Machine-learning estimates, not calculations

Task: estimate the estimated HSE06 result for the Y-Zr pair (YZr–ZrO) in baddeleyite (ZrO$_{2}$).
Answer: binding energy (positive if they attract) (Y_Zr(-1) + Zr_O(+1) → Y_Zr–Zr_O(0)) 0.63 eV

Q: What does ML-HSE06 give for the N-Be pair (N$_{O}$–Be$_{i}$) in cubic Y$_{2}$O$_{3}$ in Ia$\bar{3}$?
A: The binding energy (positive if they attract) (N_O(+4) + Be_i(+2) → N_O–Be_i(+6)) is -1.89 eV.

Q: What does ML-estimated HSE06 give for the W-H pair (W$_{La}$–H$_{i}$) in hexagonal La$_{2}$O$_{3}$?
A: The binding energy (positive if they attract) (W_La(+1) + H_i(-1) → W_La–H_i(0)) is 0.76 eV.

Task: estimate the surrogate HSE06 result for the I-S pair (IAs–SAs) in GaAs (gallium arsenide).
Answer: binding energy (positive if they attract) (Fermi level at mid-gap) -0.5 eV

Task: estimate the estimated HSE06 result for the La-Li pair (La$_{Ge}$–Li$_{i}$) in zinc-blende Si$_{0.5}$Ge$_{0.5}$ in F$\bar{4}$3m (an ordered alloy).
Answer: binding energy (positive if they attract) (La_Ge(+1) + Li_i(+1) → La_Ge–Li_i(+2)) 0.19 eV

Q: What does ML-HSE06 give for the As-Ga pair (AsSi–GaC) in 4H-SiC?
A: The binding energy (positive if they attract) (Fermi level at mid-gap) is 1.05 eV.

Task: estimate the estimated HSE06 result for the Cl-Cu pair (Cl$_{O}$–Cu$_{i}$) in sapphire (Al$_{2}$O$_{3}$).
Answer: binding energy (positive if they attract) (Cl_O(-1) + Cu_i(-1) → Cl_O–Cu_i(-2)) 0.85 eV

Task: estimate the ML-predicted HSE06 result for the Fe-W pair (FeZr–WHf) in ordered Hf$_{0.5}$Zr$_{0.5}$O$_{2}$ in Pc (an ordered alloy).
Answer: binding energy (positive if they attract) (Fe_Zr(-1) + W_Hf(+2) → Fe_Zr–W_Hf(+1)) 0.47 eV